RuAl(110)/Ta₂O₅(111) by ML-r²SCAN+rVV10 (remark: this method failed a lab check) → W_sep 1.34 J m⁻²
Rh(001)/VB(101) by ML-r²SCAN+rVV10 (remark: this method failed a lab check) → W_sep 5.23 J m⁻²